Estimates, from a fitted model

# ML-estimated highest zone-centre phonon frequency [cm⁻¹]; ML-estimated α_L [10⁻⁶ K⁻¹]; ML-estimated Debye temperature Θ_D [K]; ML-estimated volume per atom V₀ [Å³]
Ho2Rh4Se3O18: 870, 6.8, 389, 12.33
Ga5LaMnO10 (space group P2_1/c): 770, 6.8, 452, 12.14
AlBaHSn: 1100, 16.1, 286, 24.3
S4SnZn2: 370, 9.8, 276, 22.3
Eu2P2Sm: 230, 14.0, 238, 28.1
SbIr4W: 230, 6.5, 264, 15.58
Cu0.3Zn0.7In2Se4: 240, 9.7, 205, 26.4
AgSbTe: 170, 17.6, 150, 27.7
C4H4O7W: 3100, 23.3, 271, 11.48
FeH2N: 2600, 19.7, 449, 8.18
I11N3V4: 810, 26.2, 131, 31.5
AsInS4: 420, 12.7, 203, 24.7
Cr5InTe8: 250, 10.5, 194, 25.9
Nb2Pt3S8: 450, 13.6, 218, 19.78
AlC2Hf3: 610, 7.6, 454, 15.14
AlAs0.48P0.52: 440, 4.0, 445, 21.5
NaNd2O13ReW2: 960, 10.3, 333, 13.26
H4N2OSi: 3100, 17.7, 481, 9.26
Zr4.8Ti0.2Ge4: 310, 9.9, 381, 18.78
Co2O11S3Te2: 1100, 15.0, 306, 14.08
FeK2S5SeSi2: 590, 17.6, 245, 24.5
Sm2MnNi0.66Cu0.34O6: 640, 10.0, 423, 11.22
CLi5O7VYb: 1200, 14.6, 499, 9.91
CaGe3O9Sn (space group P-6c2): 920, 2.7, 439, 13.63